These calculated values have been blurred a little, so none is exact

Q: What does approximate HSE06 give for a Zr_Y substitution beside silicon replacing an yttrium atom in bixbyite Y2O3?
A: The binding energy of the complex formed via Si_Y(-1) + Zr_Y(0) → Si_Y–Zr_Y(-1) is 0.07 eV.